Estimated by a model fitted to DFT

Task: estimate the ML-predicted r2SCAN+rVV10 result for ScB₁₂ (110) (Fm-3m) on top of CoPt (100) (P4/mmm).
Answer: work of separation 4.87 J/m²

Task: estimate the ML-predicted r2SCAN+rVV10 result for Fm-3m TaC(100) on P4/mmm NbIr(110).
Answer: work of separation 3.47 J/m²

Q: What does ML-predicted r2SCAN+rVV10 give for AlB₂ (10-11) (P6/mmm) on top of Mg (0001) (P6₃/mmc)?
A: The work of separation is 1.69 J/m².

Q: What does ML-predicted r2SCAN+rVV10 give for Fm-3m ZrC(100) on P213 PtAl(110)?
A: The work of separation is 2.65 J/m².

Task: estimate the ML-predicted r2SCAN+rVV10 result for FeB (001) (Pnma) on top of Sr (10-11) (P6₃/mmc).
Answer: work of separation 1.78 J/m²

Q: What does ML-predicted r2SCAN+rVV10 give for Hf₃AlN (010) (Cmcm) on top of Co (111) (Fm-3m)?
A: The work of separation is 4.43 J/m².

Q: What does ML-predicted r2SCAN+rVV10 give for Ge₂As₂Te₅ (0001) (P-3m1) on top of MnS (100) (Fm-3m)?
A: The work of separation is 0.43 J/m².

Task: estimate the ML-predicted r2SCAN+rVV10 result for Mg (0001) in contact with MgGa₂O₄ (001) (remark: this method failed a lab check: a work of adhesion's change between two substrates).
Answer: work of separation 0.74 J/m²

Task: estimate the ML-predicted r2SCAN+rVV10 result for Ti₃Se₄ (10-10) (P6₃/m) on top of Mn₅Ge₃ (10-10) (P6₃/mcm).
Answer: work of separation 1.42 J/m²

Q: What does ML-predicted r2SCAN+rVV10 give for Pm-3m HfRu(110) on Fd-3m TiW(100) [bcc (100)]?
A: The work of separation is 4.2 J/m².

Q: What does ML-predicted r2SCAN+rVV10 give for Co₂MnSi (111) (Fm-3m) on top of Al (110) (Fm-3m)?
A: The work of separation is 4.23 J/m².

Q: What does ML-predicted r2SCAN+rVV10 give for ScS (100) (Fm-3m) on top of Ag₂F (10-10) (P-3m1)?
A: The work of separation is 1.95 J/m².